Surrogate-model predictions

| Formula | Space group | System | Method | Remark | Result |
|---|---|---|---|---|---|
| diamond cubic Si | Fd-3m | 1NN complex of Li at an interstitial site with one Sb atom in place of a host Si atom | ML-HSE06 | shallow levels aren't counted | ε(+2/0) above the valence band maximum 0.99 eV |
| cubic BN | - | complex of molybdenum in place of one boron atom and a hydrogen interstitial | ML-estimated HSE06 | - | binding energy (attraction positive) for Mo_B(0) + H_i(+1) → Mo_B–H_i(+1) 2.11 eV |
| Hf0.5Zr0.5O2 in hafnia's polar orthorhombic form, with Hf and Zr in alternate (001) planes | - | La replacing a Hf atom paired with Mn substituting for Zr | ML-estimated HSE06 | shallow levels aren't counted | transition level above valence band (-3/-4) 4.75 eV |
| monoclinic HfO2 | - | Lu on the Hf sublattice and Fe occupying one Hf site side by side | ML-estimated HSE06 | - | fixed-charge binding energy (q = -2) -0.14 eV |
| orthorhombic Si2N2O | - | +4 state of vacancy-assisted S on N sites (with V_N) | ML-predicted r2SCAN | - | migration energy 3.37 eV |
| β-Ga2O3 | C2/m | C on O's site next to a vacancy of Ga | ML-estimated HSE06 | - | binding energy (positive if they attract) (C_O(+2) + v_Ga(-3) → C_O–v_Ga(-1)) 3.88 eV |
| zinc-blende GaP | F-43m | Y at a site normally held by Ga as a nearest neighbour of substitutional S on the P site | surrogate HSE06 | - | binding energy for S_P(+1) + Y_Ga(0) → S_P–Y_Ga(+1) 0.24 eV |
| 3C-SiC | - | C on the Si sublattice in the first coordination shell of Lu substituting for Si | ML-predicted HSE06 | - | charge-neutral pair binding energy 0.98 eV |
| α-quartz SiO2 | - | F atom occupying an O site paired with an extra, interstitial Cr atom | ML-estimated HSE06 | - | binding energy for E_F pinned at the conduction band's bottom 0.47 eV |
| zinc-blende BAs | - | Ti on interstitial sites in charge state +4 | ML-predicted r2SCAN | - | long-range migration barrier 2.66 eV |
| zinc-blende GaAs | - | substitutional Be on the Ga sublattice next to a P_Ga substitution | surrogate HSE06 | - | pair binding energy for a Fermi level at mid-gap 0.53 eV |
| HfSiO4 | I41/amd | migration of interstitial Mo, zircon-type, charge 0 | surrogate HSE06 | - | migration enthalpy 0.93 eV |
| zinc-blende InP | - | Ga on the In sublattice paired with the Cl-on-P substitution at nearest-neighbour distance | ML-HSE06 | shallow levels aren't counted | depth of the +1/0 level below the CBM 0.3 eV |
| bixbyite Y2O3 | - | Sr in place of one Y atom next to an extra, interstitial O atom | ML-predicted HSE06 | - | energy released by the reaction Sr_Y(-1) + O_i(0) → Sr_Y–O_i(-1) 0.26 eV |
| rutile GeO2 | - | diffusing B interstitials with charge -1 | ML-estimated r2SCAN | - | diffusion barrier 1.55 eV |
| α-Al2O3 | - | Na on Al's site next to interstitial O | estimated HSE06 | shallow levels aren't counted | thermodynamic +2/+1 level above the valence band 0.4 eV |
| hexagonal La2O3 | - | N_O-Ni_i pair | ML-estimated HSE06 | - | pair binding energy at total charge 0 0.64 eV |
| monoclinic ZrO2 | P21/c | Cl on O's site next to P on O's site | ML-HSE06 | shallow levels aren't counted | transition level above valence band (+4/+2) 2.35 eV |
| β-Si3N4 | - | complex of substitutional Li on the Si sublattice and Ti replacing a Si atom | ML-estimated HSE06 | shallow levels aren't counted | energy of the -3/-4 transition below the conduction band bottom 0.28 eV |
| tetragonal SrTiO3 | I4/mcm | Li on Sr's site next to interstitial Fe | ML-estimated HSE06 | - | neutral binding energy 3.53 eV |
| wurtzite GaN | P63mc | nearest-neighbor pair of an oxygen atom at an interstitial site and arsenic replacing a nitrogen atom | ML-estimated HSE06 | - | binding energy (positive if they attract) (As_N(0) + O_i(0) → As_N–O_i(0)) 0.08 eV |
| TiO2 | I41/amd | Fe(i) in the +1 charge state, anatase | estimated r2SCAN | - | rate-limiting migration barrier 0.7 eV |
| ZnSe | F-43m | S migration by the vacancy mechanism, zinc-blende, on Se's site, paired with a vacancy of Se, charge +2 | surrogate HSE06 | - | activation energy for migration 1.53 eV |
| w-AlN | - | Mn on Al's site next to Sc on Al's site | ML-HSE06 | - | energy gain upon Mn_Al(+2) + Sc_Al(0) → Mn_Al–Sc_Al(+2) 0.04 eV |
| Cu2O | Pn-3m | 1NN complex of a single C interstitial with substitutional C on the O site | ML-predicted HSE06 | - | binding energy associated with C_O(0) + C_i(0) → C_O–C_i(0) 3.12 eV |
| cubic Sc2O3 | Ia-3 | extra, interstitial Co atom next to interstitial H | surrogate HSE06 | - | binding energy at E_F = the conduction band's bottom 0.05 eV |
| SiGe, ordered as zinc blende (the real alloy is random) | - | vacancy left by a missing Si atom paired with one N atom in an interstitial position at nearest-neighbour distance | ML-HSE06 | - | binding energy of the pair in charge state -2 1.34 eV |
| bixbyite In2O3 | - | single Ag atom replacing In next to Ca occupying one In site | ML-predicted HSE06 | shallow levels aren't counted | thermodynamic -1/-2 level above the valence band 1.7 eV |
| WSe2 | P63/mmc | Sb atom at an interstitial site [+3], bulk 2H | ML-r2SCAN | - | diffusion barrier 1.57 eV |
| zincite (ZnO) | - | complex of an interstitial Zn atom and the O monovacancy at nearest-neighbour separation | surrogate HSE06 | - | binding energy in the neutral charge state 0.85 eV |
| zinc-blende ZnS | - | Ru in interstitial configuration, q = +2 | ML-estimated r2SCAN | - | hopping barrier for long-range diffusion 1.32 eV |
| rock-salt MgO | - | Hf on Mg's site next to interstitial F | ML-estimated HSE06 | shallow levels aren't counted | transition level above valence band (+2/+1) 0.2 eV |